NdSb7O19 in P1, temperature: 300
functional: ML-r²SCAN
r2SCAN-BTE orientationally averaged lattice thermal conductivity at 300 K in the isotopically pure limit: 7.7 W/(m K)

a-TiGeLaO$_{x}$ (Ti:Ge:La = 51:25:24)
functional: ML-r²SCAN
remark: a learned potential made the glass
predicted bandgap energy with band tails included: 3.28 eV